Estimates, from a fitted model

Columns: ML-estimated electron work function [electronvolts]; ML-estimated melting point T_m [K]; ML-estimated enthalpy of formation ΔH_f [eV per atom]; ML-estimated characteristic Debye temperature [K]; ML-estimated bulk modulus B [gigapascals]
MgO6 = 6.1, 540, -0.70, 396, 24